Machine-learning estimates, not calculations

| compound | space group | case | method | remark | result |
|---|---|---|---|---|---|
| diamond cubic Si | Fd-3m | interstitial Mn next to interstitial Si | ML-estimated HSE06 | - | association energy (energy cost of separating the pair) for Mn<sub>i</sub> (q = +1) + Si<sub>i</sub> (q = 0) -> (Mn<sub>i</sub>-Si<sub>i</sub>) (q = +1) 2.3 eV |
| rhombohedral LaAlO3 | R-3c | C on La's site next to Ca on La's site | ML-predicted HSE06 | shallow levels aren't counted | (5-/6-) charge transition level above the VBM 5.19 eV |
| fluorite-type CaF<sub>2</sub> | - | interstitial Au (Au<sub>i</sub>) diffusion, singly positive | estimated r²SCAN | - | migration barrier 1.27 eV |
| monoclinic ZrO<sub>2</sub> | - | O-site Si next to H at an interstitial site | estimated HSE06 | shallow levels aren't counted | (7+/5+) charge transition level above the VBM 2.02 eV |